Estimates, from a fitted model

For each compound: ML-estimated enthalpy of formation [eV atom⁻¹]; ML-estimated total thermal conductivity [W/m·K]
hafnium monoxide (HfO), -2.80, 13
Re4O9, -1.53, 29
RhAg2, 0.15, 80
PPt11, -0.04, 27
CeBrN, -2.06, 4.2
GeBMo (Cmcm), -0.31, 21
Ge3P5, -0.09, 14
La2Sn2S7 (Fd-3m), -1.46, 1.2